ML-r2SCAN+rVV10 gives amorphous zinc silicon tellurium gallium oxide (Si/(Zn+Si+Te+Ga) = 0.35, Ga/(Zn+Si+Te+Ga) = 0.09, Te/(Zn+Si+Te+Ga) = 0.08) (remark: a learned potential made the glass) a density of 4.18 g/cm³.